Compound	Functional	Remark	Density [g/cm³]
Nb0.69Hf0.23Ga0.08O2.3 glass	ML-r2SCAN+rVV10	a learned potential made the glass	5.26
Al0.41Hf0.38La0.21O1.69 glass	ML-r2SCAN+rVV10	a learned potential made the glass	6.53
Ca0.39Si0.28W0.24Al0.09O1.81 glass	ML-r2SCAN+rVV10	a learned potential made the glass	3.99
amorphous Ga50Al50 oxide	ML-r2SCAN+rVV10	a learned potential made the glass	4.25
amorphous Ta52Nb48 oxide	ML-r2SCAN+rVV10	a learned potential made the glass	5.78
Ta0.74Al0.16Y0.1O2.24 glass	ML-r2SCAN+rVV10	a learned potential made the glass	6.93
Zr0.64Al0.19Y0.09Hf0.08O1.86 glass	ML-r2SCAN+rVV10	a learned potential made the glass	5.49
Ge0.6Se0.19S0.12Te0.09 glass	ML-r2SCAN+rVV10	a learned potential made the glass	4.78
Zr0.53Co0.23Cu0.12Ta0.12 glass	ML-r²SCAN	a learned potential made the glass	8.38
amorphous Zr75Nb16Ta9	ML-r²SCAN	a learned potential made the glass	7.50
Zr-W-Si glass (20 at.% W and 10 at.% Si, balance Zr)	ML-r²SCAN	a learned potential made the glass	8.28
Zr0.46Ge0.28W0.13Sb0.13 glass	ML-r2SCAN+rVV10	a learned potential made the glass	7.96
S0.43Ge0.31Te0.19Sb0.07 glass	ML-r2SCAN+rVV10	a learned potential made the glass	3.97
amorphous Ta63Ti19P18 oxide	ML-r2SCAN+rVV10	a learned potential made the glass	5.97
Si0.43P0.36Al0.21O2.07 glass	ML-r2SCAN+rVV10	a learned potential made the glass	2.35
amorphous Al55Hf34Sc11 oxynitride with 47% N	ML-r2SCAN+rVV10	a learned potential made the glass	5.96
Nb0.91La0.09O2.41 glass	ML-r2SCAN+rVV10	a learned potential made the glass	4.41
aluminum zirconium oxynitride glass (Al0.92Zr0.08O0.616N0.616)	ML-r2SCAN+rVV10	a learned potential made the glass	3.35
amorphous Ge25Te59Se16	ML-r2SCAN+rVV10	a learned potential made the glass	5.17
Ni0.39W0.38B0.16P0.07 glass	ML-r²SCAN	a learned potential made the glass	13.42
Ga0.87Mo0.07Si0.06 glass	ML-r²SCAN	a learned potential made the glass	6.20
In0.7Ba0.3O1.35 glass	ML-r2SCAN+rVV10	a learned potential made the glass	6.29
amorphous Ta40As19Se35S6	ML-r2SCAN+rVV10	a learned potential made the glass	8.94
Te0.42S0.37Ge0.21 glass	ML-r2SCAN+rVV10	a learned potential made the glass	4.23